MnMgSiO5 (Pnnm), neutral O vacancy, O-rich
functional: ML-r2SCAN+U
E$_{f}$: 2.4 eV

CaPtPb$_{2}$ (Immm, no. 71), neutral calcium vacancy, Ca-rich
functional: ML-r2SCAN meta-GGA
E$_{f}$: 2.2 eV

BaLu$_{2}$Mo$_{2}$O$_{10}$ (I4$_{1}$/a, no. 88), neutral molybdenum vacancy, Mo-rich
functional: ML-r2SCAN meta-GGA
E$_{f}$: 12.5 eV

Al27As25N2 (P1), neutral Al vacancy, Al-rich
functional: ML-r2SCAN meta-GGA
E$_{f}$: 3.9 eV

Nb$_{9}$V$_{6}$Ga$_{5}$Cu$_{20}$ (Fm$\bar{3}$m, no. 225), neutral niobium vacancy, Nb-rich
functional: ML-r2SCAN meta-GGA
E$_{f}$: 1.9 eV

BaPtIn$_{3}$ (P4/nmm, no. 129), neutral platinum vacancy, Pt-rich
functional: ML-r2SCAN meta-GGA
E$_{f}$: 1.8 eV

RaWO$_{4}$ (I4$_{1}$/a, no. 88), neutral oxygen vacancy, O-rich
functional: ML-r2SCAN meta-GGA
E$_{f}$: 5.4 eV

ZrMgMo6S8 (P1), neutral S vacancy, S-rich
functional: ML-r2SCAN+rVV10
E$_{f}$: 3.7 eV

La5Ga2Fe4SiPt (R3m), neutral La vacancy, La-rich
functional: ML-r2SCAN meta-GGA
E$_{f}$: 1.8 eV

F$_{5}$Ir$_{2}$ (C2/c, no. 15), neutral iridium vacancy, Ir-rich
functional: ML-r2SCAN meta-GGA
E$_{f}$: 0.0 eV

Cs$_{6}$ScV$_{2}$Se$_{6}$S$_{2}$ (C2/m, no. 12), neutral vanadium vacancy, V-rich
functional: ML-r2SCAN+rVV10
E$_{f}$: 3.2 eV

KBa4SiS4 (Pban), neutral S vacancy, S-rich
functional: ML-r2SCAN meta-GGA
E$_{f}$: 5.0 eV

CoV$_{11}$O$_{18}$ (P1, no. 1), neutral oxygen vacancy, O-rich
functional: ML-r2SCAN meta-GGA
E$_{f}$: 5.2 eV

La5IrGa2 (Pbam), neutral Ga vacancy, Ga-rich
functional: ML-r2SCAN meta-GGA
E$_{f}$: 1.7 eV

RuRh3In4 (P4/mmm), neutral Rh vacancy, Rh-rich
functional: ML-r2SCAN meta-GGA
E$_{f}$: 0.8 eV

CaCo2P2 (I4/mmm), neutral Ca vacancy, Ca-rich
functional: ML-r2SCAN meta-GGA
E$_{f}$: 2.8 eV